Estimates from a network trained on simulations for real and hypothetical materials (not simulated directly)

We ran ML-r2SCAN+rVV10 on the (010) surface of Pb2BiAlS5 (Cmc21) (from the bulk band edges) and found that its E_vac − E_VBM is 5.95 eV.
We ran ML-DFT-r2SCAN on the (112) surface of ZrZnGa2 (P42/mmc) and found that its E_vac − EF is 4.14 eV.
When VMnCuO4 (No. 63) is calculated with ML-r2SCAN+U and HSE06, the static dielectric constant ε0 is 15.9.
We ran ML-DD-RSH-CAM on N_Se in BaSe2 (barium diselenide) (No. 15) (remark: further charges may be stable) and found that its acceptor ionization energy (0/−1) is 1.71 eV.
When H_i in GaIn7O12 (No. 15) is calculated with ML-r2SCAN with HSE06 band edges (remark: further charges may be stable), the (+1/0) CTL above the VBM is 2.65 eV.
We ran ML-r2SCAN+rVV10 with HSE06 band edges on P63/mmc Nb2GaC(0001)/I4/mmm Ba3In2O6(001) (remark: this method failed a lab check) and found that its Schottky barrier height for electrons is -0.37 eV.
When DyAsS (Pnma) is calculated with ML-DFT-r2SCAN (remark: without LO-TO splitting), the highest Γ-point phonon frequency is 278 cm^-1.
When Ca4YTi5IrO18 (P-1) is calculated with ML-PBEsol+U, the static dielectric constant ε0 is 54.7.
When Al_Ge in GeSe2 (germanium diselenide) (No. 122) is calculated with ML-DFT-HSE06 (remark: further charges may be stable), the acceptor ionization energy (0/−1) is 0.34 eV.
We ran ML-r2SCAN with HSE06 band edges on PdSn on 6H-SiC(0001) (remark: this method failed a lab check) and found that its Schottky barrier height for electrons is 1.29 eV.
When monolayer WSe2 on NbS2 is calculated with ML-r2SCAN+rVV10 with HSE06 band edges (remark: this method failed a lab check), the Schottky barrier height for electrons is 1.92 eV.
When a Cmc21 SrBi2Ta2O9(100)/I-42d ZnSiAs2(100) stack, lattice match 3 is calculated with ML-r2SCAN+rVV10 with HSE06 band edges, the valence band lineup (SrBi2Ta2O9 measured from ZnSiAs2) is -2.81 eV.